Estimates for ideal, clean interfaces

Formula & Method & Remark & Result \\
\hline
Rh(001) on ZrSi(111) (FeB structure) & ML-r2SCAN+rVV10 & this method has passed no lab check, and failed one on pairs that react & ideal work of separation (W$_{sep}$) 4.92 J/m² \\
palmierite-type Ba$_{3}$P$_{2}$O$_{8}$(0001) covered by cubic ZrO$_{2}$(111) & ML-r2SCAN+rVV10 & - & separation work 0.52 J/m² \\
tetragonal Hf$_{2}$Si(211) covered by tetragonal Ni$_{3}$P(110) & ML-r2SCAN+rVV10 & - & separation work 3.63 J/m² \\
Fm-3m Mg2Sn(110) on F-43m SiGe(110) & ML-r2SCAN+rVV10 & - & separation work 1.42 J/m² \\
1T-PtTe$_{2}$(0001) covered by hcp Lu(10$\bar{1}$0) & ML-r2SCAN+rVV10 & - & separation work 2.2 J/m² \\
P63/mmc Ti3Al(0001) on Fm-3m SrS(100) & ML-r2SCAN+rVV10 & this method failed a lab check: work of separation & separation work 1.06 J/m² \\
P-3m1 SnS2(0001) on R-3m AgScO2(11-20) & ML-r2SCAN+rVV10 & - & separation work 0.46 J/m² \\
Cr(110) deposited on Mo$_{2}$N(100) & ML-r2SCAN+rVV10 & this method has passed no lab check, and failed one on pairs that react & ideal work of separation (W$_{sep}$) 3.94 J/m² \\
orthorhombic OsP$_{2}$(101) covered by cubic CoO(100) & ML-r2SCAN+rVV10 & - & separation work 1.27 J/m² \\
fcc Cu(111) covered by hexagonal NdGa$_{2}$(10$\bar{1}$1) & ML-r2SCAN+rVV10 & - & separation work 2.53 J/m² \\
orthorhombic CoB(001) covered by tetragonal W$_{5}$Si$_{3}$(100) & ML-r2SCAN+rVV10 & - & separation work 3.53 J/m² \\
trigonal SnSe$_{2}$(0001) covered by rhombohedral MgPSe$_{3}$(0001) & ML-r2SCAN+rVV10 & - & separation work 0.24 J/m² \\